# Learned estimates of DFT results for materials that may not exist

| Formula | Space group | Functional | Static dielectric constant |
|---|---|---|---|
| Ca3HgTe4 | P-43m, No. 215 | ML-r2SCAN0 | 8.2 |
| Sr2MoO5 | I4mm | ML-r2SCAN | 10.0 |
| NaBa4Y2B8O18IBr2 | P42nm, No. 102 | ML-r2SCAN | 9.1 |
| Mg4GeW2O12 | R-3, No. 148 | ML-r2SCAN | 21.5 |
| KNa6BiO6 | R-3m, No. 166 | ML-r2SCAN | 8.4 |
| La4Cu3Te4AuSe4 | P-1, No. 2 | ML-r2SCAN | 20.5 |
| ZnBiAlSeS3 | P1 | ML-r2SCAN | 15.8 |
| BeRuN2 | P1, No. 1 | ML-r2SCAN | 23.8 |
| La2Te4S11 | I41/a, No. 88 | ML-r2SCAN | 23.7 |
| Na2TiSi4O11 | I4/m, No. 87 | ML-r2SCAN | 8.2 |
| C8H6O6Pb | P-1, No. 2 | ML-r2SCAN and r2SCAN+rVV10 | 7.1 |
| TiV2O4 | P-3m1, No. 164 | ML-r2SCAN+U, with HSE06's ε∞ | 10.9 |